## In0.5Ga0.5As0.9375P0.0625/Ga0.3125In0.6875P interface (substrate: Al0.9375Ga0.0625P(110))
ML-HSE06 with spin–orbit coupling results
remark: this method failed a lab check
conduction band offset (second layer relative to the first layer): 0.2 eV

## GaSb0.25P0.75/ZnTe0.1875S0.8125 interface (substrate: GaAs(001))
ML-HSE06 with spin–orbit coupling results
remark: this method failed a lab check
conduction band offset (second layer relative to the first layer): -0.1 eV

## In0.1875Al0.8125As0.875Sb0.125/Zn0.4375Hg0.5625Se interface (substrate: InP(001))
ML-HSE06 with spin–orbit coupling results
remark: this method failed a lab check
conduction band offset (second layer relative to the first layer): -1.3 eV

## Ge0.65625Si0.34375/Si0.78125Ge0.09375Sn0.125 interface (substrate: Ge0.96875Sn0.03125(001))
ML-HSE06 with spin–orbit coupling results
remark: this method failed a lab check
conduction band offset (second layer relative to the first layer): -0.2 eV

## GaSb0.75P0.25/In0.8125Ga0.1875As0.0625P0.9375 interface (substrate: In0.75Al0.25As(001))
ML-HSE06 with spin–orbit coupling results
remark: this method failed a lab check
conduction band offset (second layer relative to the first layer): -0.3 eV

## In0.625Al0.375As0.5625Sb0.4375/In0.5Al0.5As0.5625Sb0.4375 interface (substrate: InAs(110))
ML-HSE06 with spin–orbit coupling results
remark: this method failed a lab check
conduction band offset (second layer relative to the first layer): 0.1 eV

## Al0.25Ga0.75As0.5625P0.1875Sb0.25/Ge0.53125Si0.46875 interface (substrate: Si0.75Ge0.25(001))
ML-HSE06 with spin–orbit coupling results
remark: this method failed a lab check
conduction band offset (second layer relative to the first layer): -0.2 eV

## GaAs/In0.875Al0.125As on InP(001)
ML-HSE06 with spin–orbit coupling results
remark: this method failed a lab check
conduction band offset (second layer relative to the first layer): -0.2 eV

## AlAs0.0625P0.9375/In0.0625Al0.5625Ga0.375As0.875P0.125 on GaP(001)
ML-HSE06 with spin–orbit coupling results
remark: this method failed a lab check
conduction band offset (second layer relative to the first layer): 0.3 eV

## ZnTe0.8125S0.1875/GaSb0.375As0.625 interface (substrate: InAs(001))
ML-HSE06 with spin–orbit coupling results
remark: this method failed a lab check
conduction band offset (second layer relative to the first layer): -0.8 eV

## Al0.625In0.375N/Ga0.75Al0.25N interface (substrate: Al0.6875Ga0.3125N(0001))
ML-HSE06 with spin–orbit coupling results
remark: this method failed a lab check
conduction band offset (second layer relative to the first layer): 0.8 eV

## Ga0.75Al0.25P/In0.125Al0.25Ga0.625P interface (substrate: AlP(001))
ML-HSE06 with spin–orbit coupling results
remark: this method failed a lab check
conduction band offset (second layer relative to the first layer): 0.0 eV

## Ga0.125In0.875As/Ga0.75In0.25P interface (substrate: InP(001))
ML-HSE06 with spin–orbit coupling results
remark: this method failed a lab check
conduction band offset (second layer relative to the first layer): 0.7 eV

## GaAs/In0.3125Al0.5Ga0.1875P on AlAs(110)
ML-HSE06 with spin–orbit coupling results
remark: this method failed a lab check
conduction band offset (second layer relative to the first layer): 0.2 eV

## InN/In0.1875Ga0.8125N on GaN(0001)
ML-HSE06 with spin–orbit coupling results
remark: this method failed a lab check
conduction band offset (second layer relative to the first layer): 0.9 eV

## AlP/Al0.625Ga0.375As0.5P0.5 interface (substrate: Si0.09375Ge0.90625(110))
ML-HSE06 with spin–orbit coupling results
remark: this method failed a lab check
conduction band offset (second layer relative to the first layer): 0.3 eV

## Si0.5625Ge0.34375Sn0.09375/Si0.21875Ge0.6875Sn0.09375 interface (substrate: Ge0.9Sn0.1(001))
ML-HSE06 with spin–orbit coupling results
remark: this method failed a lab check
conduction band offset (second layer relative to the first layer): 0.3 eV

## Al0.25Ga0.75As0.8125P0.1875/In0.5Al0.125Ga0.375As interface (substrate: AlAs0.625P0.375(001))
ML-HSE06 with spin–orbit coupling results
remark: this method failed a lab check
conduction band offset (second layer relative to the first layer): -0.5 eV

## Ge0.96875Si0.03125/ZnSe0.125S0.875 interface (substrate: GaAs(110))
ML-HSE06 with spin–orbit coupling results
remark: this method failed a lab check
conduction band offset (second layer relative to the first layer): 0.0 eV

## In0.1875Al0.6875Ga0.125N/Ga0.6875Al0.3125N interface (substrate: GaN(0001))
ML-HSE06 with spin–orbit coupling results
remark: this method failed a lab check
conduction band offset (second layer relative to the first layer): 0.1 eV

## Al0.1875Ga0.8125As0.125Sb0.875/In0.75Ga0.25As on InAs(110)
ML-HSE06 with spin–orbit coupling results
remark: this method failed a lab check
conduction band offset (second layer relative to the first layer): -1.0 eV

## In0.875Ga0.125As0.375P0.625/In0.3125Al0.25Ga0.4375As0.125Sb0.875 interface (substrate: GaAs0.1875Sb0.8125(110))
ML-HSE06 with spin–orbit coupling results
remark: this method failed a lab check
conduction band offset (second layer relative to the first layer): 0.8 eV

## Ga0.3125Al0.6875P/Al0.125Ga0.875As0.875P0.125 interface (substrate: GaAs(110))
ML-HSE06 with spin–orbit coupling results
remark: this method failed a lab check
conduction band offset (second layer relative to the first layer): 0.2 eV

## In0.6875Al0.3125As0.5625P0.4375/Al0.125Ga0.875As0.125Sb0.875 interface (substrate: GaSb(001))
ML-HSE06 with spin–orbit coupling results
remark: this method failed a lab check
conduction band offset (second layer relative to the first layer): 0.3 eV